# Properties predicted by machine learning

c-BN(100)/neodymium scandate (101) heterointerface | ML-r2SCAN+rVV10 with HSE06 band edges (remark: 4f levels left out) | valence band step from NdScO3 to BN 2.04 eV
a-Mg-W-In-O (cation ratio Mg:W:In = 50:42:8) | ML-r2SCAN+rVV10 (remark: a learned potential made the glass) | formation energy E_f -2.51 eV/atom
MgPdAu2 (P4/mmm), neutral Au vacancy, Au-rich | ML-DFT-r2SCAN | formation energy 1.15 eV
Pd2B–InGaP2(001) interface | ML-r2SCAN with HSE06 band edges (remark: this method failed a lab check) | ΦBn 0.92 eV